Calculated results with some random noise added

formula & symmetry & system & method & remark & result \\
\hline
monoclinic HfO2 & - & Sr_Hf-Ti_Hf complex & approximate HSE06 & - & binding energy evaluated at mid-gap 0.47 eV \\
α-Al2O3 & R-3c & single F atom replacing O directly beside interstitial O & approximate HSE06 & F_O–O_i(-1) has rearranged away from the named sites & binding energy for E_F pinned at mid-gap 2.96 eV \\
silicon & - & Au_Si-Na_i pair & approximate HSE06 & - & binding energy in the neutral charge state 1.42 eV \\
4H-SiC & - & B on C's site next to Sc on Si's site & approximate HSE06 & B_C–Sc_Si can rearrange into a lower defect & transition level above valence band (-1/-2) 2.62 eV \\